Calculated results with some random noise added

Crystal & Symmetry & Case & Functional & Remark & Result \\
\hline
LaAlO3 & - & K interstitial with charge +1, rhombohedral & approximate HSE06 & - & migration energy (in all three dimensions) 1.33 eV \\
C & - & Zn in interstitial configuration in charge state +2, diamond-cubic & approximate r2SCAN & - & rate-limiting migration barrier (in all three dimensions) 0.38 eV \\
Ir & Fm-3m & Pd migration by the vacancy mechanism, fcc, on Ir's site, paired with a vacancy of Ir & approximate r2SCAN & - & migration energy (in all three dimensions) 2.6 eV \\
silicon & - & In_Si–V_Si pair with charge -1 & approximate r2SCAN & In r2SCAN, at the lowest form, the triplet lies only +0.02 eV from the closed shell before it relaxes, and it has a path only in the smaller cell & migration barrier (in all three dimensions) 2.07 eV \\